These calculated values have been blurred a little, so none is exact.

The predicted conduction band offset Ec(NaF) − Ec(Cu₂CdGeS₄) for cubic NaF(100)/orthorhombic Cu₂CdGeS₄(110), using approximate r2SCAN+rVV10 with HSE06 band edges, is 3.29 eV.
The value we adopt for the approximate HSE06 hybrid DFT E_mig for 3D diffusion of Moᵢ migration in bixbyite In₂O₃ (charge state +3, unpaired electrons: 3) (remark: At the lowest form or the saddle a carrier is only weakly bound, and spreads over much of the supercell) is about 2.7 eV.
The value we adopt for the approximate r2SCAN meta-GGA migration barrier height along [0 0 1] of Ruᵢ migration in polar orthorhombic HfO₂ (charge state +2) is 2.88 eV.
The short answer is that the approximate HSE06 hybrid DFT E_bind (energy released on pairing) for neutral pair from neutral constituents for Mg on Ga's site next to interstitial Li in wurtzite GaN (P63mc) is about 3.51 eV.
Entry for a WSeTe/MgAl₂Se₄ van der Waals heterostructure: approximate r2SCAN+rVV10 with HSE06 band edges conduction band offset Ec(WSeTe) − Ec(MgAl₂Se₄) = about -0.11 eV.
For Se replacing Ge or Si at the interface between Si₀.₅Ge₀.₅ and the Si(110) substrate (0.6×10¹⁴ per cm²) (remark: the alloy is an ordered stand-in), the approximate r2SCAN meta-GGA interfacial segregation energy relative to bulk Si₀.₅Ge₀.₅ is about 0.04 eV.
The approximate HSE06 hybrid DFT E_bind (energy released on pairing) for neutral pair from neutral constituents for Mg on Ga's site next to interstitial H in zinc-blende GaP (F-43m) is 2.66 eV.
Result for a HfNI/W₀.₅Mo₀.₅Se₂ van der Waals heterostructure, approximate r2SCAN+rVV10 with HSE06 band edges level, conduction band offset Ec(HfNI) − Ec(Mo₀.₅W₀.₅Se₂): about -0.25 eV.
As for N on O's site next to Ti on Hf's site in monoclinic HfO2 (P21/c) (remark: the host may rearrange around N_O–Ti_Hf(+5); N_O(+5) may not be converged), the E_bind (energy released on pairing) for N_O[+5] + Ti_Hf[0] -> (N_O–Ti_Hf)[+5] with approximate PBE0 comes out at about 0.56 eV.
In this work, the segregation energy from bulk Si for Bi incorporated on Ge or Si sites at the boundary between the Ge layer and the underlying Si(110) (1.59×10¹⁴ per cm²) at the approximate r2SCAN meta-GGA level is about 0.0 eV.
